Surrogate-model predictions

Formula & Symmetry & Case & Method & Result \\
\hline
ZnS & F-43m & Nb_Zn with a neighbouring V_Zn with charge -2, zinc-blende & estimated r2SCAN & migration barrier 1.57 eV \\
BeO & P63mc & Br migration by the interstitial mechanism, wurtzite, charge +3 & ML-predicted r2SCAN & migration enthalpy 2.65 eV \\
GaAs & F-43m & interstitial barium diffusion, zinc-blende, charge +2 & ML-r2SCAN & migration barrier 1.3 eV \\
zircon, ZrSiO4 & - & +1 state of Ni interstitial & ML-r2SCAN & kinetic barrier to long-range diffusion 0.37 eV \\
ZnTe & F-43m & Cr interstitial in the +1 charge state, zinc-blende & surrogate HSE06 & hopping barrier for long-range diffusion 0.54 eV \\
litharge-type SnO & - & Mg interstitial, q = +2 & estimated r2SCAN & hopping barrier for long-range diffusion 0.69 eV \\
bulk hexagonal BN & - & Cl substituting N and migrating via a N vacancy in the +3 charge state & ML-predicted HSE06 & long-range migration barrier 5.38 eV \\
Cu2O & Pn-3m & migration of interstitial tungsten, cuprite, charge +3 & ML-predicted HSE06 & migration barrier 1.36 eV \\